Estimated by a model fitted to DFT

When the In-on-Ga substitution with an extra N atom between lattice sites as its nearest neighbour in β-Ga2O3 is calculated with ML-HSE06 (remark: shallow levels aren't counted), the transition level below conduction band (0/-1) is 1.42 eV.